compound, space group, theory, E_f [eV atom⁻¹]
Ra2Pa2Sb2F11, R3m, ML-r2SCAN, -3.53